formula & space group & theory & average interband ε₂ between 800 and 2500 nm \\
\hline
ordered NiGa$_{0.75}$Al$_{0.25}$ & Im-3m & ML-DFT-r2SCAN & 1.7 \\
BaAg$_6$As$_2$ & P4/mmm & ML-DFT-r2SCAN & 18.7 \\
Pd$_2$PtCu$_5$ & I4/mmm & ML-DFT-r2SCAN & 36.8 \\
LaY2SnTe2Se2 & P2/m & ML-DFT-r2SCAN & 5.9 \\